Estimated by a model fitted to DFT

At the ML-estimated HSE06 level, Ag on In's site next to a vacancy of In in zinc-blende InP shows a binding energy of the neutral pair of 1.15 eV.
At the ML-HSE06 level, a nearest-neighbor pair of yttrium substituting for hafnium and manganese on the hafnium site in polar orthorhombic HfO2 shows a binding energy with pair and constituents neutral of 0.92 eV.
At the ML-hybrid DFT (HSE06) level, a defect pair of an interstitial hydrogen atom and an interstitial vanadium atom in diamond cubic Si shows an E$_{b}$ (energy released on pairing) for neutral pair from neutral constituents of 2.19 eV.
According to ML-estimated HSE06, carbon replacing an oxygen atom paired with an extra, interstitial oxygen atom in monoclinic ZrO2 has a binding energy with pair and constituents neutral of 3.89 eV.
According to ML-estimated HSE06, a nearest-neighbor pair of a Cr interstitial and B on the C site in C (space group Fd-3m) has a defect-pair binding energy for B_C(-1) + Cr_i(0) → B_C–Cr_i(-1) of 0.57 eV.
According to ML-estimated HSE06, the 1NN complex of P at a site normally held by Si with Cd at a site normally held by Si in α-quartz SiO2 (space group P3221) has a binding energy of the -3 complex of -0.29 eV.
At the ML-estimated HSE06 level, a nearest-neighbor pair of sodium substituting for gallium and aluminum substituting for gallium in CuAu-I ordered InGaAs2 (space group P-4m2) (an ordered alloy) shows an energy released by the reaction Al_Ga(0) + Na_Ga(-1) → Al_Ga–Na_Ga(-1) of 0.05 eV.
According to ML-predicted HSE06, the 1NN complex of one Al atom in place of a host Ga atom with substitutional C on the As site in zinc-blende GaAs has a binding energy for all-neutral constituents of 0.07 eV.
According to estimated HSE06, B on Sn's site next to Mo on Sn's site in romarchite (SnO) has a binding energy (positive if they attract) (Fermi level at the valence band's top) of -0.03 eV.
According to ML-HSE06, a Zn atom occupying a Hf site beside Si in place of one Zr atom in Hf0.5Zr0.5O2 in hafnia's polar orthorhombic form, with Hf and Zr in alternate (001) planes has a stabilization energy of the pair in Si_Zr(-2) + Zn_Hf(-2) → Si_Zr–Zn_Hf(-4) of -0.05 eV.
According to surrogate HSE06, the Ni interstitial next to substitutional Ga on the Ge site in diamond-cubic Ge (space group Fd-3m) has a fixed-charge binding energy (q = -1) of 0.11 eV.
At the ML-HSE06 level, the C_i-Fe_i complex in wurtzite AlN shows a binding energy at E_F = the conduction band's bottom of 1.09 eV.